Please note that all values here are machine-learned estimates of the indicated method's results, not actual calculations or measurements. Some random noise has been added.

In the ML-estimated r2SCAN description of one C atom in an interstitial position at the junction of NiGe and Ge(111) (remark: an idealized interface), the segregation energy (energy change on moving the dopant from inside the semiconductor to its most stable interface site) is -1.81 eV.
Checked the ML-estimated r2SCAN bulk-to-interface transfer energy (dopant energy at the best interface site minus that in the semiconductor) for an interface between ScNi2 and Ge(110) containing one Pt atom in an interstitial position (remark: an idealized interface) and got -2.25 eV.
Next is TaGe2 on Si(001) with interstitial H at the interface (remark: an idealized interface), where ML-estimated r2SCAN puts the segregation energy (best interface site versus semiconductor bulk, negative values favour pile-up) at about -0.7 eV.
With the ML-estimated r2SCAN functional, the interfacial segregation energy (energy at the preferred interface site, taking the semiconductor interior as zero) for Bi on a host lattice site at the interface of Si(111) with an overlayer of K (remark: an idealized interface) works out to -2.01 eV.
With exchange and correlation described by ML-estimated r2SCAN, the solute segregation energy (energy with the dopant at its preferred interface site less that with it in the semiconductor) for the Cr3Si/Si(001) interface with a single C interstitial (remark: an idealized interface) is -2.3 eV.
Based on ML-estimated r2SCAN, the energy of segregation (dopant at the optimal interface site minus dopant in the semiconductor) for an extra N atom between lattice sites at an interface site in the Ag3Sb/Si(111) stack (remark: an idealized interface) is estimated at -1.73 eV.
According to ML-estimated r2SCAN, the dopant segregation energy (positive if the dopant prefers the semiconductor interior to every interface site) for the Zr interstitial at the interface that Si(110) forms with Sr (remark: an idealized interface) equals -2.2 eV.
The interface segregation energy (referenced to the dopant inside the semiconductor, negative if the best interface site attracts it) that ML-estimated r2SCAN assigns to Rh2Ge on SiGe(001) with the Ga-on-Si substitution at the interface (remark: an idealized interface) is -0.75 eV.
For one Sn atom in place of a host Ge atom located at the Ge(001)/ErGa3 boundary (remark: an idealized interface), ML-estimated r2SCAN gives the segregation energy (dopant energy at the best interface site minus that inside the semiconductor) as 0.1 eV.
